ML-r2SCAN+rVV10 gives P4/mmm FePt(001) on Pnma NiSi(001) (remark: this method failed a lab check) an ideal work of separation of 4.1 J/m^2.